Surrogate-model predictions

At the estimated r²SCAN+rVV10 level, a film of NiSi (001) on BaNiF6 (11-20) (remark: this method failed a lab check: work of separation) shows a work of separation of 2.44 J/m².
According to estimated r²SCAN+rVV10, a film of Mg2Sn (111) on InSe (0001) (P-6m2) has a work of separation of 0.41 J/m².
According to estimated r²SCAN+rVV10, C2/c Nb2O5(100) on R3c BiAlO3(11-20) has a work of separation of 1.16 J/m².
At the estimated r²SCAN+rVV10 level, K (110) on top of ZnTiO3 (10−14) (remark: this method failed a lab check: a work of adhesion's change between two substrates) shows a work of separation of 0.93 J/m².